Machine-learning estimates, not calculations

Rh(100) [Fm-3m]/BeTe(100) [F-43m] stack / surrogate r2SCAN+rVV10 (remark: this method failed a lab check: work of separation) / interfacial work of separation: 2.61 J/m²
Fm-3m Cu(111) on R-3m PtTe(0001) / surrogate r2SCAN+rVV10 / interfacial work of separation: 1.51 J/m²